CaN2Nb (space group I41/amd, tetragonal) / ML-DFT-r2SCAN / elastic constant C11 415 GPa
Cu8PtZn8Zr2 (space group Cmme, orthorhombic) / ML-DFT-r2SCAN / R(650 nm) 66.7 %
ScCo/Si(001) Schottky contact / ML-r2SCAN with HSE06 band edges (remark: this method failed a lab check) / Φ_Bp 0.92 eV
Sr(0001) grown on Ag3Sn(100), coincidence cell 2 / ML-r2SCAN+rVV10 / CPD -1.75 eV
Al3CuZn4 (space group I4/mmm, tetragonal) / ML-DFT-r2SCAN / R(650 nm) 82.7 %
N2Si2Te (space group Cmc21, orthorhombic) / ML-r2SCAN with spin–orbit coupling / VB spin-splitting coefficient α 0.1754 eV Å
Cu3O2 (space group P-421m, tetragonal) / ML-DFT-r2SCAN / elastic constant C11 156 GPa
Si3N4(0001) (β-silicon nitride structure) covered by Ca(111) / ML-r2SCAN+rVV10 (remark: this method failed a lab check) / contact angle (CA) 2 deg
ZnSe2O5 (zinc diselenite) (space group Pbcn, orthorhombic), substitutional N impurity at the O site / ML-DFT-HSE06 (remark: further charges may be stable) / (-/0) thermodynamic transition level below the conduction band edge 3.17 eV
GeRuV2 (space group Ama2, orthorhombic) / ML-DFT-r2SCAN / Drude plasma energy (maximum over directions) 4.25 eV
Ba3Sr6V6S8O16 (space group C2/m), (201) surface, from the bulk band edges / ML-DFT-r2SCAN / CBM depth below vacuum 3.41 eV
CoGa2Zr (space group Cmcm, orthorhombic) / ML-DFT-r2SCAN / perceptual lightness L* 76.1
CrIrN2Sr2 (space group Pmmm, orthorhombic) / ML-DFT-r2SCAN / R(450 nm) 38.4 %
Ni6P4Sr10Tb5 (space group I4/mmm, tetragonal) / ML-DFT-r2SCAN / small-sphere absorption in water over the 400–700 nm range 21.3 μm²/μm³
C4Mo3N2Nb2V (space group P-6m2, hexagonal) / ML-DFT-r2SCAN / interband part of Im ε(ω) at a photon energy of 1 eV 19.9
Ag3NbSe4 (space group P-43m, cubic) / ML-r2SCAN+rVV10 and r2SCAN / maximum thickness-shear-mode (TSM) coupling coefficient k² 1.7 %
MoP2(010) grown on CeO2(111) / ML-r2SCAN+rVV10 / closest atomic contact across the interface 1.57 Å
GeNi4S4Se4Si (space group P-1, triclinic) / ML-DFT-r2SCAN / estimated V(dE_g/dV) 1.59 eV
AcRhPuO6 (space group P312) / ML-DFT-HSE06 / normal-incidence reflectance below the band gap 0.156
Au2GeSr2 (space group C2/m, monoclinic) / ML-DFT-r2SCAN / R(450 nm) 44.6 %
Au3Ca2MgZn (space group Pm-3m, cubic) / ML-DFT-r2SCAN / unscreened Drude plasma frequency ħω_p 6.10 eV
Be2Li2S3Se (space group P3m1, trigonal), at 300 K / ML-DFT-r2SCAN / phononic part of the thermal conductivity 7.6 W m-1 K-1
AuRbTe3U (space group Cmcm, orthorhombic) / ML-r2SCAN+rVV10 / energy separation to the next valence band of the same spin 0.026 eV
Ir4N8Si3 (space group P63/mmc, hexagonal) / ML-DFT-r2SCAN / E(lowest non-FM order) − E(FM) -3 meV per magnetic atom